# Output of a DFT surrogate for materials that may not exist

- Hg2SiS4 in I-4: ML-HSEsol electronic part of the relative permittivity (εel) 6.32